At the ML-r2SCAN+rVV10 level, Os(0001) deposited on ThO₂(110) shows an interfacial spacing d of 2.33 Å.